Task: estimate the ML model of a dielectric-dependent hybrid with spin–orbit coupling result for β-AlIn0.5Ga0.5O3/β-Al0.75Ga1.25O3 on β-Al0.5Ga1.5O3(001) (remark: this method failed a lab check).
Answer: valence band offset (β-AlIn0.5Ga0.5O3 relative to β-Al0.75Ga1.25O3) 0.18 eV

Q: What does an ML model of a dielectric-dependent hybrid with spin–orbit coupling give for the SrHfO3–KTa0.25Sb0.75O3 heterointerface on SrTiO3(001) (remark: this method failed a lab check)?
A: The valence band offset (SrHfO3 relative to KTa0.25Sb0.75O3) is 0.36 eV.

Task: estimate the ML model of a dielectric-dependent hybrid with spin–orbit coupling result for the Sr0.5Pb0.5SnO3–PbSnO3 heterointerface on BaSnO3(001) (remark: this method failed a lab check).
Answer: valence band offset (Sr0.5Pb0.5SnO3 relative to PbSnO3) -0.12 eV

Q: What does an ML model of a dielectric-dependent hybrid with spin–orbit coupling give for the Ba0.5Pb0.5Zr0.25Ti0.75O3–BiScO3 heterointerface on SrTiO3(001) (remark: this method failed a lab check)?
A: The valence band offset (Ba0.5Pb0.5Zr0.25Ti0.75O3 relative to BiScO3) is -0.20 eV.

Task: estimate the ML model of a dielectric-dependent hybrid with spin–orbit coupling result for the Ba0.5Sr0.5HfO3–SrSnO3 heterointerface on La0.5Bi0.5In0.5Y0.5O3(001) (remark: this method failed a lab check).
Answer: valence band offset (Ba0.5Sr0.5HfO3 relative to SrSnO3) 0.12 eV

Task: estimate the ML model of a dielectric-dependent hybrid with spin–orbit coupling result for the La0.5Bi0.5Al0.75Sc0.25O3–KNbO3 heterointerface on PrScO3(001) (remark: this method failed a lab check).
Answer: valence band offset (La0.5Bi0.5Al0.75Sc0.25O3 relative to KNbO3) 0.13 eV

Task: estimate the ML model of a dielectric-dependent hybrid with spin–orbit coupling result for the LaSc0.75Y0.25O3–KTaO3 heterointerface on NdGaO3(001) (remark: this method failed a lab check).
Answer: valence band offset (LaSc0.75Y0.25O3 relative to KTaO3) 0.32 eV

Q: What does an ML model of a dielectric-dependent hybrid with spin–orbit coupling give for the K0.5Ag0.5TaO3–K0.5Na0.5SbO3 heterointerface on SrTiO3(001) (remark: this method failed a lab check)?
A: The valence band offset (K0.5Ag0.5TaO3 relative to K0.5Na0.5SbO3) is 0.87 eV.

Q: What does an ML model of a dielectric-dependent hybrid with spin–orbit coupling give for the KNbO3–PbTiO3 heterointerface on BaSnO3(001) (remark: this method failed a lab check)?
A: The valence band offset (KNbO3 relative to PbTiO3) is -0.66 eV.

Q: What does an ML model of a dielectric-dependent hybrid with spin–orbit coupling give for SrZr0.25Ge0.75O3/AgTaO3 on La0.5Y0.5Ga0.25Sc0.75O3(001) (remark: this method failed a lab check)?
A: The valence band offset (SrZr0.25Ge0.75O3 relative to AgTaO3) is -0.56 eV.

Q: What does an ML model of a dielectric-dependent hybrid with spin–orbit coupling give for the β-Al1.5Ga0.5O3–β-Al0.25In0.25Ga1.5O3 heterointerface on β-Al1.5In0.25Ga0.25O3(001) (remark: this method failed a lab check)?
A: The valence band offset (β-Al1.5Ga0.5O3 relative to β-Al0.25In0.25Ga1.5O3) is -0.35 eV.

Q: What does an ML model of a dielectric-dependent hybrid with spin–orbit coupling give for the β-Al1.5In0.25Ga0.25O3–β-Al0.5In0.25Ga1.25O3 heterointerface on β-AlIn0.25Ga0.75O3(010) (remark: this method failed a lab check)?
A: The valence band offset (β-Al1.5In0.25Ga0.25O3 relative to β-Al0.5In0.25Ga1.25O3) is -0.31 eV.